# Approximate values from a learned model (not calculations)

- zinc monoselenide (No. 216), fluorine on the selenium site: ML-r²SCAN with HSE06 band edges (remark: further charges may be stable) transition level above valence band (+1/0) 2.08 eV
- GaAl2As3 (No. 9), arsenic-on-aluminum antisite: ML-HSE06 (remark: further charges may be stable) transition level above valence band (+1/0) 1.09 eV
- barium magnesium tetrafluoride (No. 36), interstitial fluorine: ML-HSE06 (remark: further charges may be stable) transition level above valence band (+1/0) 0.90 eV
- Ba6Pd5O15 (No. 5), missing oxygen atom: ML-r²SCAN with HSE06 band edges (remark: further charges may be stable) transition level above valence band (+1/0) 0.92 eV